Q: What does ML-r²SCAN give for ScTiCoRu in P4mm?
A: The estimated band gap is 0.0 eV.

Task: estimate the ML-r2SCAN, quasi-harmonic to first order result for V3As4 in Immm.
Answer: αV/3 at 300 K (r2SCAN) 11 10⁻⁶/K

Task: estimate the ML-HSE06 + spin-orbit coupling result for the interface of AlAs0.9375P0.0625 with In0.5Ga0.5As0.9375Sb0.0625 on GaSb(001) (remark: this method failed a lab check).
Answer: CBM of In0.5Ga0.5As0.9375Sb0.0625 relative to AlAs0.9375P0.0625 -0.7 eV

Task: estimate the ML-r²SCAN result for Sc2PtSi2 in C2/m.
Answer: bare plasma frequency ωpl 2.7 eV